Estimated by a model fitted to DFT

When the Mo_Ga–Zn_Ga complex in beta-Ga2O3 is calculated with ML-predicted HSE, the binding energy (positive if they attract) (Mo_Ga(+1) + Zn_Ga(-1) → Mo_Ga–Zn_Ga(0)) is 0.51 eV.

We ran ML-predicted HSE on the Ca_In–F_i complex in bixbyite In2O3 and found that its binding energy (positive if they attract) (Fermi level at the conduction band's bottom) is -0.02 eV.

We ran ML-estimated HSE on P on Si's site next to interstitial Fe in 4H-SiC [P63mc] and found that its binding energy (positive if they attract) (Fermi level at the valence band's top) is -0.86 eV.

When the Ag_Si–Au_Si complex in Si is calculated with surrogate HSE, the binding energy (positive if they attract) (between neutral defects) is 1.72 eV.